Estimates for ideal, clean interfaces

{"compound": "RbTmO₂(0001) with a CaPdF₆(011̄2) overlayer", "method": "ML-predicted r2SCAN+rVV10", "work of separation (WoS) [J/m^2]": 0.9}
{"compound": "CaSO₄(010) with an Ag₂BaGeS₄(001) overlayer", "method": "ML-predicted r2SCAN+rVV10", "work of separation (WoS) [J/m^2]": 0.6}
{"compound": "Xe(100) with a HgCdTe₂(001) [zincblende (100)] overlayer", "method": "ML-predicted r2SCAN+rVV10", "work of separation (WoS) [J/m^2]": 0.1}
{"compound": "ZnSe₂(100) with an Ir(100) overlayer", "method": "ML-predicted r2SCAN+rVV10", "remark": "this method failed a lab check: work of separation", "work of separation (WoS) [J/m^2]": 2.9}